Task: estimate the ML-r2SCAN+rVV10 with HSE06 band edges result for monolayer GaS on Tl(0001) (remark: this method failed a lab check).
Answer: electron barrier 0.32 eV

Task: estimate the ML-r²SCAN result for the (001) facet of MgAu2F8 (space group P2_1/c, monoclinic) (from the bulk band edges).
Answer: ionization potential 9.60 eV

Task: estimate the ML-HSE result for the N vacancy in YNb3N6 (space group P2_1/m, monoclinic) (remark: further charges may be stable).
Answer: transition level above valence band (+1/0) 1.28 eV

Q: What does ML-r²SCAN give for BaGd2MgO5 (space group P4/mbm)?
A: The hole mass is 1.85 m_e.

Task: estimate the ML-r2SCAN with HSE06 band edges result for Ta incorporated on the Zr sublattice in Rb2ZrCrC3O11 (space group P1, triclinic) (growth conditions giving the lowest defect formation energy) (remark: further charges may be stable).
Answer: formation energy with Fermi level in mid gap 0.72 eV

Q: What does ML-r2SCAN with HSE06's shift give for amorphous Al85Si15 oxynitride with 16% N (remark: a learned potential made the glass; this method failed a lab check)?
A: The estimated Tauc gap is 5.21 eV.

Q: What does ML-r2SCANh give for Ni16Be7SnO24 (space group Pm, monoclinic)?
A: The estimated band gap is 1.73 eV.

Q: What does ML-r²SCAN give for Cd2SeTe (001) with an AuAl2 overlayer?
A: The interface energy is 0.67 J/m².